La3CuAg (space group Cmcm); ML-r²SCAN; imaginary part of the dielectric function at 633 nm: 17.3
Ca3Li4Ge3Sb (space group P4/nmm, no. 129); ML-r2SCAN+rVV10; imaginary part of the dielectric function at 633 nm: 5.8
Pt2NbZr5 (space group P-4m2, no. 115); ML-r²SCAN; imaginary part of the dielectric function at 633 nm: 28.9
Sc3MnSn3Au (space group P1); ML-r²SCAN; imaginary part of the dielectric function at 633 nm: 19.5
MgV4P2 (space group R-3m); ML-r²SCAN; imaginary part of the dielectric function at 633 nm: 21.9
Ga2Ni2Sr (space group P4/nmm, no. 129); ML-r²SCAN; imaginary part of the dielectric function at 633 nm: 13.8
Al12Ir7Ca2 (space group P-6, no. 174); ML-r²SCAN; imaginary part of the dielectric function at 633 nm: 16.8
Rh3Sn8CuV9Hf3 (space group R-3m, no. 166); ML-r²SCAN; imaginary part of the dielectric function at 633 nm: 22.9
Zr3Ga9Co14Ru6 (space group P4/mmm); ML-r²SCAN; imaginary part of the dielectric function at 633 nm: 25.5
Zn8RhMg3 (space group R3m, no. 160); ML-r²SCAN; imaginary part of the dielectric function at 633 nm: 35.3
Rh3IrSn2Ga12Ca3 (space group P6/mmm, no. 191); ML-r²SCAN; imaginary part of the dielectric function at 633 nm: 25.3
Hf4Ni3Zn (space group P4/mmm); ML-r²SCAN; imaginary part of the dielectric function at 633 nm: 14.0
MnNbAl4 (space group P4/mmm, no. 123); ML-r²SCAN; imaginary part of the dielectric function at 633 nm: 24.6
Ta6Ge5 (space group Ibam, no. 72); ML-r²SCAN; imaginary part of the dielectric function at 633 nm: 21.6
Y14Ag2N7F12 (space group Immm); ML-r²SCAN; imaginary part of the dielectric function at 633 nm: 3.8
InZn3Pd4Ca2 (space group P-4m2, no. 115); ML-r²SCAN; imaginary part of the dielectric function at 633 nm: 11.4